Surrogate-model predictions

| Formula | System | Functional | Binding energy (positive if they attract) (Fermi level at mid-gap) [eV] |
|---|---|---|---|
| 4H-SiC | substitutional Bi on the Si site and interstitial Cu on neighbouring sites | ML-predicted HSE06 | -0.34 |